# A fitted model's guesses for known or invented materials (not simulated directly)

With ML-r²SCAN+rVV10, we obtain for the (110) surface of Cs2K2PtTe2Cl2 (Pbam) an ionization potential of 2.88 eV.
With ML-r²SCAN, we obtain for the (121) LaBiO3 surface (No. 62) an ionization potential of 5.06 eV.
Calculations on the (111) BeZn2P2 surface (No. 1) with ML-r²SCAN+D4 yield an ionization potential of 4.86 eV.
Calculations on the (10-10) Mg3Se2S surface (No. 194) with ML-r²SCAN+rVV10 yield an ionization potential of 5.90 eV.